A fitted model's guesses for materials that may not exist.

Q: What does an ML model of a dielectric-dependent hybrid+SOC give for BaSnO₃/Sr₀.₅Pb₀.₅Sn₀.₅Ge₀.₅O₃, (001) orientation, at the in-plane lattice constant of Ba₀.₅Pb₀.₅SnO₃ (remark: this method failed a lab check)?
A: The valence band offset ΔEv (positive if lower in Sr₀.₅Pb₀.₅Sn₀.₅Ge₀.₅O₃) is -0.95 eV.

Q: What does ML-hybrid DFT (HSE06) give for La₂CuScTe₅(010) (space group Cmc2₁, orthorhombic) (from the bulk band edges)?
A: The ionization potential (IP) is 5.10 eV.

Q: What does ML-r²SCAN+rVV10 give for La₂PdAu₃Bi₄ (space group P4̄m2, tetragonal)?
A: The predicted bandgap is 0.00 eV.

Task: estimate the ML-hybrid DFT (HSE06) result for CsAs₂Te₄ (space group P1, triclinic).
Answer: predicted bandgap 1.19 eV

Task: estimate the ML-DFT (r2SCAN) result for Ca₆Al₂N (space group Fm3̄m, cubic).
Answer: ħω_p 3.07 eV

Q: What does ML-r²SCAN+rVV10 give for F-43m TiCoSb(100) on Pm-3m NdB6(111) (remark: this method failed a lab check)?
A: The work of interfacial separation is 2.21 J m-2.

Q: What does ML-DFT (r2SCAN) give for Mg₃CrO₄(SO₄)₂ (space group I4₁/amd, tetragonal) (at 300 K)?
A: The monoisotopic lattice thermal conductivity is 2.44 W/(m K).

Q: What does ML-r²SCAN with HSE06 band edges give for a Si substitutional on Al (Si_Al) in AgCd₂AlS₄ (space group I4̄2m, tetragonal) (remark: further charges may be stable)?
A: The trap level Et − Ev (0/+) is 2.45 eV.

Task: estimate the ML-hybrid DFT (HSE06) result for F on S's site in CeS2 (space group P-3m1) (remark: further charges may be stable).
Answer: trap level Et − Ev (0/+) 1.41 eV

Task: estimate the ML-r²SCAN+U result for Ac₂CoMnO₆ (space group P2₁/c, monoclinic) (remark: without LO-TO splitting).
Answer: ω_max(Γ) 626 cm-1

Task: estimate the ML model of a learned potential result for amorphous (SiO₂)₀.₆₀₉(Al₂O₃)₀.₂₄₂(MgO)₀.₁₄₉.
Answer: mass density 2.50 g cm⁻³

Q: What does ML-r²SCAN with HSE06 band edges give for the GaN(0001̄)/CrP₂ interface (remark: this method failed a lab check)?
A: The Schottky barrier height for electrons is 0.51 eV.

Task: estimate the ML-r²SCAN+rVV10 result for La₆SnSb₂ (space group P6̄2m, hexagonal).
Answer: ħω_p 1.66 eV

Q: What does ML-DFT (r2SCAN) give for Cu₂Ir₇PdAu₁₄ (space group Fm3̄m, cubic)?
A: The predicted bandgap is 0.00 eV.

Task: estimate the ML-DFT (r2SCAN) result for the ZnO(0001)/Nb₂Se₃ interface.
Answer: specific interface energy γi 0.08 J m-2

Task: estimate the ML-r²SCAN+rVV10 result for amorphous Hf67Te33 oxide (remark: a learned potential made the glass).
Answer: per-atom formation energy -2.84 eV/atom

Task: estimate the ML-hybrid DFT (HSE06) result for Rh₅CuIn₄Tl₂ (space group Pmmn, orthorhombic).
Answer: predicted bandgap 0.00 eV

Task: estimate the ML-DFT (r2SCAN) result for La₁₅Pt₂Rh₂Au₄(111) (space group Pmmn, orthorhombic).
Answer: surface energy γ 0.84 J m-2

Task: estimate the ML-DFT (r2SCAN) result for the SiO₂/crystalline PdRe interface (remark: a learned potential made the glass; this method failed a lab check).
Answer: eWF 4.61 eV

Q: What does ML-r²SCAN+rVV10 give for TaYB(010) (space group Cmcm, orthorhombic)?
A: The surface energy γ is 1.12 J m-2.

Q: What does ML-r²SCAN+rVV10 with HSE06 band edges give for cubic C(111) with a SiGe(110) overlayer?
A: The valence band offset ΔEv (positive if lower in C) is 0.88 eV.

Task: estimate the ML-DFT (r2SCAN) result for CuNiCoS₄ (space group Imma, orthorhombic).
Answer: ħω_p 1.60 eV

Q: What does ML-r²SCAN with hybrid band edges give for amorphous P0.9B0.1N1 on monolayer MoSe2 (remark: a learned potential made the glass; this method failed a lab check)?
A: The conduction-band offset ΔEc (P₀.₉B₀.₁N₁ relative to MoSe₂) is 1.67 eV.

Q: What does ML-r²SCAN+rVV10 give for GaIrCl6 (space group C2)?
A: The average electron effective mass is 3.3 m₀.

Task: estimate the ML-DFT (r2SCAN) result for Mg4MoPd3 (space group P4/mmm).
Answer: ħω_p 4.53 eV

Task: estimate the ML-DFT (r2SCAN) result for Mg₄RuMo₈ (space group Pmm2, orthorhombic).
Answer: formation energy per atom 0.11 eV/atom

Task: estimate the ML-hybrid DFT (HSE06) result for NaEuTiO₄ (space group Pbcm, orthorhombic).
Answer: predicted bandgap 3.09 eV

Q: What does ML-DFT (r2SCAN) give for PdCu3 on CdSe(000-1)?
A: The specific interface energy γi is 0.80 J m-2.

Q: What does ML-r²SCAN+rVV10 with HSE06 band edges give for BiOBr monolayer contacted by Sn(101) (remark: this method failed a lab check)?
A: The Schottky barrier height for electrons is -0.35 eV.

Q: What does ML-DFT (r2SCAN) give for TiPt₂Cd(111) (space group Fm3̄m, cubic)?
A: The work function is 4.45 eV.

Task: estimate the ML-DFT (r2SCAN) result for KCaSnNbO₆ (space group F4̄3m, cubic) (temperature: 300).
Answer: isotopically pure average lattice thermal conductivity at 300 K (r2SCAN, BTE) 4.9 W/(m K)

Q: What does ML-DFT (r2SCAN) give for a neutral N vacancy in Li4BeN2 (space group R-3m) (N-rich)?
A: The formation enthalpy is 4.27 eV.